{"compound": "PdAs₂ on CdZnTe₂(110)", "method": "ML-r2SCAN with HSE06 band edges", "remark": "this method failed a lab check", "n-type Schottky barrier height [eV]": 0.84}
{"compound": "silicon dicarbide", "space_group": "P4₃2₁2", "method": "ML-r2SCANh", "remark": "without LO-TO splitting", "ω_max(Γ) [cm⁻¹]": 1306}